Machine-learning estimates, not calculations

crystal & symmetry & case & functional & migration barrier [eV] \\
\hline
Si (silicon) & - & Ru–vacancy pair moving on the Si sublattice, q=-2 & surrogate r²SCAN & 1.71 \\
AlAs & F-43m & Sn migration by the interstitial mechanism, zinc-blende, charge +2 & surrogate r²SCAN & 1.43 \\
MgO (magnesium oxide) & - & interstitial As diffusion, q=+1 & surrogate r²SCAN & 0.88 \\
GaSb (gallium antimonide) & - & interstitial Cu diffusion, q=0 & ML-predicted r²SCAN & 0.25 \\
zircon-type ZrSiO₄ & I4₁/amd & interstitial Ge diffusion, q=0 & surrogate HSE & 0.4 \\
fluorite-type calcium fluoride & Fm3̄m & interstitial Bi diffusion, q=+5 & surrogate HSE & 3.09 \\
anatase titanium dioxide & I4₁/amd & F–vacancy pair moving on the O sublattice, q=+1 & ML-estimated r²SCAN & 2.39 \\
GaAs (gallium arsenide) & - & interstitial S diffusion, q=+2 & ML-HSE & 1.17 \\
TiN (titanium nitride) & - & Zr–vacancy pair moving on the N sublattice & estimated r²SCAN & 3.97 \\
InP & F-43m & W migration by the interstitial mechanism, zinc-blende, charge +6 & surrogate r²SCAN & 2.61 \\
Al2O3 & C2/m & As migration by the interstitial mechanism, θ-phase, charge +3 & ML-predicted HSE & 1.14 \\
α-quartz silica & P3₂21 & interstitial Ga diffusion, q=+3 & estimated r²SCAN & 0.19 \\
bulk 2H-tungsten disulfide & P6₃/mmc & interstitial Br diffusion, q=-1 & ML-estimated r²SCAN & 1 \\
4H-silicon carbide & P6₃mc & interstitial S diffusion, q=-2 & ML-predicted HSE & 1.69 \\
rutile germanium dioxide & P4₂/mnm & interstitial Mn diffusion, q=+1 & surrogate r²SCAN & 0.65 \\
orthorhombic disilicon dinitride oxide & Cmc2₁ & interstitial F diffusion, q=+1 & surrogate r²SCAN & 1.38 \\
rhombohedral lithium tantalate & R3c & interstitial H diffusion, q=-1 & surrogate HSE & 0.74 \\
ZrO2 & P42/nmc & Mn migration by the interstitial mechanism, tetragonal, charge +4 & ML-HSE & 2.42 \\
wurtzite beryllium oxide & P6₃mc & interstitial Ge diffusion, q=0 & ML-estimated r²SCAN & 1 \\
Y2O3 & Ia-3 & Cu migration by the interstitial mechanism, bixbyite, charge 0 & estimated r²SCAN & 0.75 \\
ZnTe (zinc telluride) & - & Zr–vacancy pair moving on the Zn sublattice, q=0 & ML-predicted r²SCAN & 1.46 \\
AlN (aluminum nitride) & - & Ga–vacancy pair moving on the N sublattice, q=-1 & ML-predicted HSE & 4.71 \\
BN & F-43m & Ca migration by the vacancy mechanism, zinc-blende, on B's site, paired with a vacancy of B, charge -4 & surrogate r²SCAN & 3.39 \\
Ge (germanium) & - & interstitial C diffusion, q=-2 & estimated HSE & 0.76 \\
HfSiO4 & I41/amd & S migration by the interstitial mechanism, zircon-type, charge 0 & estimated r²SCAN & 0.55 \\
β-silicon nitride & P6₃/m & interstitial vanadium diffusion, q=+1 & ML-r²SCAN & 0.58 \\
SnO & P4/nmm & Mo migration by the interstitial mechanism, tetragonal, charge +3 & surrogate r²SCAN & 1.26 \\
bixbyite scandium oxide & Ia3̄ & C–vacancy pair moving on the Sc sublattice, q=-2 & ML-estimated HSE & 2.54 \\